Output of a DFT surrogate for real and hypothetical materials

According to ML-r²SCAN with HSE06 band edges, a Sn-on-Sr antisite in tetragonal SrYHf3SnN7 [P-4] (remark: further charges may be stable) has a (+1/0) level relative to the valence band maximum of 1.07 eV.
According to ML-hybrid DFT (HSE06), Sr at the Ag position in tetragonal AgCuZnSiS4 [I-4] (remark: further charges may be stable) has a (+1/0) level relative to the valence band maximum of 2.51 eV.
According to ML-hybrid DFT (HSE06), a Mo-on-Li antisite in triclinic Li2Mo3S4 [P1] (remark: further charges may be stable) has a (+1/0) level relative to the valence band maximum of 1.35 eV.
According to ML-r²SCAN+rVV10 with HSE06 band edges, Mn at the Sn position in monoclinic Zr3Sn2Se8 [C2/m] (remark: further charges may be stable) has a (+1/0) level relative to the valence band maximum of 0.09 eV.
At the ML-hybrid DFT (HSE06) level, a vacant Ga site in hexagonal Ga(BrO3)3 [P6_3] (remark: further charges may be stable) shows a (+1/0) level relative to the valence band maximum of 1.96 eV.
At the ML-r²SCAN+rVV10 with HSE06 band edges level, Se on Cl's site in RbCdCl3 [Pnma] (remark: further charges may be stable) shows a (+1/0) level relative to the valence band maximum of 1.79 eV.
At the ML-DD-RSH-CAM level, Ni at the Sr position in monoclinic ordered Sr0.2Ca0.8O [C2/m] (remark: further charges may be stable) shows a (+1/0) level relative to the valence band maximum of 1.58 eV.
According to ML-DD-RSH-CAM, P on N's site in Li2CN2 [I4/mmm] (remark: further charges may be stable) has a (+1/0) level relative to the valence band maximum of 1.84 eV.
According to ML-hybrid DFT (HSE06), Ba at the Ag position in rhombohedral Ag3BO3 [R-3c] (remark: further charges may be stable) has a (+1/0) level relative to the valence band maximum of 2.10 eV.
According to ML-r²SCAN+rVV10 with HSE06 band edges, Pd at the Ca position in monoclinic BaCa5Te6 [C2/m] (remark: further charges may be stable) has a (+1/0) level relative to the valence band maximum of 0.13 eV.
According to ML-r²SCAN+rVV10 with HSE06 band edges, a Sc interstitial in triclinic ScPSe3S [P-1] (remark: further charges may be stable) has a (+1/0) level relative to the valence band maximum of 1.76 eV.
At the ML-hybrid DFT (HSE06) level, a vacant C site in monoclinic Mg3B6C8 [P2_1/c] (remark: further charges may be stable) shows a (+1/0) level relative to the valence band maximum of 0.60 eV.
According to ML-r²SCAN+rVV10 with HSE06 band edges, H in an interstitial position in monoclinic Ba2GaGeN [P2_1/m] (remark: further charges may be stable) has a (+1/0) level relative to the valence band maximum of 0.33 eV.
According to ML-r²SCAN with HSE06 band edges, a P-on-Ge antisite in chalcopyrite MgGeP2 (remark: further charges may be stable) has a (+1/0) level relative to the valence band maximum of 1.80 eV.
At the ML-DD-RSH-CAM level, La at the Ba position in orthorhombic BaYCuTe3 [Cmcm] (remark: further charges may be stable) shows a (+1/0) level relative to the valence band maximum of 1.34 eV.
According to ML-r²SCAN with HSE06 band edges, Zn on Se's site in Mg3Zn8Cd2Se9S4 [Cm] (remark: further charges may be stable) has a (+1/0) level relative to the valence band maximum of 1.68 eV.